# Learned estimates of DFT results for known or invented materials

| crystal | space group | method | remark | result |
|---|---|---|---|---|
| Gd2BeCd7Bi14O32 | I4/mmm | ML-DFT (r2SCAN) | - | effective mass of holes 2.0 m0 |
| ordered Hf0.5Zr0.5O2(001) surface | #2 | ML-DFT (r2SCAN) | - | ionization potential 7.2 eV |
| Y4As2Se7O2 | R-3m | ML-r2SCAN and r2SCAN+rVV10 | - | low-frequency dielectric constant 44 |
| Sr3Te2Se | #164 | ML-hybrid DFT (HSE06) | - | high-frequency dielectric constant ε∞ 5.1 |
| Cc Ga2Se3(010) on P21/m ZrS3(001) | - | ML-r2SCAN+rVV10 with HSE06 band edges | - | band offset VBM(Ga2Se3) − VBM(ZrS3) 1.2 eV |
| amorphous Nb19.8La8.2Hf3.5O68.6 | - | ML-r2SCAN+rVV10 | a learned potential made the glass | E-modulus 79 GPa |
| K(110) deposited on KBr(001) | - | ML-r2SCAN+rVV10 with HSE06 band edges | - | Schottky barrier to the conduction band 0.6 eV |
| ZrMoN | P4/nmm | ML-DFT (r2SCAN) | - | estimated E_gap 0.0 eV |
| CaPt electrode on SiO2 | - | ML-DFT (r2SCAN) | a learned potential made the glass; this method failed a lab check | effective work function 3.1 eV |
| R-3m PdCoO2(01-12) on C2/m MnPS3(001) | - | ML-r2SCAN+rVV10 | this method failed a lab check | work of separation W_sep 0.5 J/m2 |
| amorphous Y25.6Sr8.9Si6.1O59.4 | - | an ML model of a learned potential | - | mass density 4.6 g/cc |
| In0.125Ga0.875Sb/Ge heterostructure, coherently strained to (110)-oriented In0.4375Al0.5625As | - | ML-HSE06 + SOC | this method failed a lab check | band offset CBM(Ge) − CBM(In0.125Ga0.875Sb) -0.4 eV |